These calculated values have been blurred a little, so none is exact

When manganese diffusing interstitially in 4H-SiC (charge state +2, unpaired electrons: 5) is calculated with approximate DFT-r2SCAN, the migration energy in the (0 0 1) plane is 2.07 eV.
We ran approximate DFT-HSE06 on beryllium diffusing interstitially in ordered ferroelectric ZrHfO₄ (charge state +2) and found that its barrier to migration in the [1 0 0] direction is 1.07 eV.
When Al(Hf)–Zr(Hf) in monoclinic HfO₂ (P2₁/c, monoclinic) is calculated with approximate DFT-HSE06 (remark: the host may rearrange around Al_Hf–Zr_Hf(+1)), the (0/1+) donor level above the valence band is 0.71 eV.
When Sr(La)–Zr(La) in hexagonal La₂O₃ (P3̄m1, trigonal) is calculated with approximate DFT-HSE06, the pairing energy (Sr(La)¹⁻ + Zr(La)¹⁺ → (Sr(La)-Zr(La))⁰, energy released on pairing) is 0.69 eV.
We ran approximate DFT-HSE06 on Ca(Zr)–Y(Zr) in monoclinic ZrO₂ (remark: the host may rearrange around Ca_Zr–Y_Zr(-1)) and found that its (3−/1−) transition level above the valence band is 1.41 eV.
When tin diffusing interstitially in wurtzite GaN (charge state +4) is calculated with approximate DFT-HSE06 (remark: In r2SCAN a form with the displaced host atom further from the guest, or the host further rearranged, lies up to 0.5 eV below the lowest compact form), the migration energy in the (0 0 1) plane is 2.02 eV.
We ran approximate DFT-HSE06 on B(Si)–Bi(Si) in diamond cubic Si (Fd3̄m, cubic) and found that its pairing energy (neutral pair from neutral constituents, energy released on pairing) is 1.5 eV.
We ran approximate DFT-HSE06 on N on O's site next to interstitial H in HfSiO4 (I41/amd) and found that its pairing energy (N(O)¹⁺ + Hᵢ¹⁺ → (N(O)-Hᵢ)²⁺, energy released on pairing) is 0.7 eV.